| crystal | functional | remark | CBO (second layer − the first layer) [eV] |
|---|---|---|---|
| InAs/In₀.₅Al₀.₁₈₇₅Ga₀.₃₁₂₅As heterojunction on a (110) InP substrate | ML-HSE06 + SOC | this method failed a lab check | 0.26 |